Surrogate-model predictions

formula	functional	remark	work of separation W_sep [J/m²]
tetragonal Ta3B2 (110) deposited on fluorite-type DyH2 (111)	surrogate r2SCAN+rVV10	-	2.83
La (001) in contact with Mo2N (001)	surrogate r2SCAN+rVV10	this method has passed no lab check, and failed one on pairs that react	2.53
fcc Pd (100) deposited on tetragonal AgAuF4 (110)	surrogate r2SCAN+rVV10	this method failed a lab check: work of separation	1.15
cubic MgAg (100) deposited on orthorhombic Ti3B4 (001)	surrogate r2SCAN+rVV10	-	2.23
fcc Pb (111) deposited on cubic KCl (110)	surrogate r2SCAN+rVV10	this method failed a lab check: work of separation	0.27
antiperovskite Ti3AlC (100) deposited on MAX-phase V2GaC (0001)	surrogate r2SCAN+rVV10	-	4.61
tetragonal ZrS (001) deposited on tetragonal Y2BiO2 (101)	surrogate r2SCAN+rVV10	-	0.97
hexagonal NiSb (10-11) deposited on cubic Ba2MgWO6 (100)	surrogate r2SCAN+rVV10	this method failed a lab check: work of separation	1.33